Rough figures, taken from calculations and perturbed at random.

Going by approximate HSE06 (Ansatz, on a learned potential's structure, mesh ang: 24), the segregation energy per point defect for a (10-12) grain boundary in Ru with C in hole 3 and S for its tight atom should be -0.97 eV.
System: a Σ11(113) grain boundary in Ir with P for its roomy atom; functional: approximate HSE06 (VASP, on a learned potential's structure, coarse mesh); segregation energy per point defect: -1.61 eV.
Approximate r²SCAN (VASP, on a learned potential's structure, cutoff ev: 450, mesh ang: 32, semicore: True) puts the segregation energy per point defect for a Σ3(112) grain boundary in W with H at interstitial site 3 and substitutional P at the tight site at -0.49 eV.
The value we adopt for the approximate r²SCAN (Ansatz, mesh ang: 32) segregation energy per point defect of a Σ9(114) grain boundary in Co (structure 2) with C at interstitial sites 1 and 3 is -0.6 eV.
As for a Σ11(113) grain boundary in iridium with sulfur replacing the host atom at the most spacious site, the segregation energy per point defect with approximate r2SCAN comes out at about -1.7 eV.
Next is a Σ5(210) grain boundary in Ir with O in hole 2 and F for its roomy atom and B for its tight atom, in a 2-fold cell, where approximate LDA (Quantum ESPRESSO, on a learned potential's structure) puts the segregation energy per point defect at -1.1 eV.
[approximate r2SCAN] The segregation energy per point defect for a (101̄1) ruthenium grain boundary with carbon atoms occupying interstices 2 and 3 is -0.41 eV.
The approximate r2SCAN segregation energy per point defect for a Σ17(410) molybdenum grain boundary with oxygen segregated to interstitial site 1 is -3.17 eV.
What does approximate r²SCAN (Ansatz, on a learned potential's structure, grain ang: 14, mesh ang: 32, relaxed ang: 10) give for the segregation energy per point defect of a Σ5(210) grain boundary in Mo with O in hole 1 and S in hole 2 and its roomy atom taken out, in a 2-fold cell? -2.0 eV.
In approximate r²SCAN (Ansatz, relaxing), the segregation energy per point defect associated with a Σ7(123) grain boundary in Cu with vacancies at both the loose and tight sites is about -1.6 eV.
Based on approximate r²SCAN (Ansatz, relaxing), the segregation energy per point defect for Ru Σ7(0001) twist GB + 2 vacancies (large-volume site and small-volume site) is estimated at -0.8 eV.
